Calculated results with some random noise added

| crystal | case | method | remark | result |
|---|---|---|---|---|
| wurtzite GaN | arsenic on the nitrogen site paired with the gallium vacancy | approximate HSE06 | As_N–v_Ga can rearrange into a lower defect | -2/-3 thermodynamic level (from VBM) 2.61 eV |
| baddeleyite-type HfO2 | W at a site normally held by Hf directly beside the Hf monovacancy | approximate HSE06 | the host may rearrange around W_Hf–v_Hf(+1); W_Hf–v_Hf can rearrange into a lower defect | transition level below conduction band (+1/-2) 3.79 eV |
| 4H-SiC | substitutional chlorine on the carbon sublattice | approximate HSE06 | - | location of ε(+3/+2) above the valence band edge 1.93 eV |
| monoclinic Ga2O3 | substitutional Fe on the Ga site directly beside the Hf-on-Ga substitution | approximate HSE06 | - | binding energy of the pair in charge state 0 0.91 eV |